Within ML-r2SCAN+rVV10 with HSE06 band edges, monoclinic tungsten trioxide-type WO3(001) with a Ni(111) overlayer is found to have an electron barrier of 0.23 eV.

C16H6AuCuF10N2 [P1] was studied in ML-r2SCAN+rVV10, where its hole mass equals 7.8 m_e.

PbZrO3/K0.5Na0.5Nb0.5Sb0.5O3 on BaSn0.5Ge0.5O3(001) was studied in an ML model of a dielectric-dependent hybrid+SOC (remark: this method failed a lab check), where its electron barrier from the first layer into the second equals -0.11 eV.

Within ML-r2SCAN+U+rVV10, CsRbMn2Br3Cl3 [P-1] (remark: without LO-TO splitting) is found to have a top optical phonon of 265 cm⁻¹.

rutile-type SnO2(100) with a Ni(001) overlayer was studied in ML-r2SCAN+rVV10 with HSE06 band edges, where its electron barrier equals -0.19 eV.

GeScTa6 [F4_132] was studied in ML-DFT-r2SCAN, where its bulk modulus equals 172 GPa.

Within ML-r2SCAN+rVV10, Cr3(TeO3)2F2 [C2/m] is found to have a mean electron mass of 1.68 electron masses.

Pnma Ni2Ge(001) on F-43m ScAuSn(110) was studied in ML-r2SCAN+rVV10 with HSE06 band edges (remark: this method failed a lab check), where its electron barrier equals 0.24 eV.

A (100) slab of high cristobalite (silicon(IV) oxide) was studied in ML-DFT-r2SCAN, where its ionization potential equals 7.73 eV.

Al2SSi [I-42d] was studied in ML-r2SCAN+rVV10, where its shear modulus equals 37.2 GPa.

In2O12SSr6 [Cmcm] was studied in ML-r2SCAN+rVV10, where its hole mass equals 2.05 m_e.

Within ML-r2SCAN+U, Cu4FeLa4Mn3O20Sc4 [Pm] is found to have a bulk modulus of 151 GPa.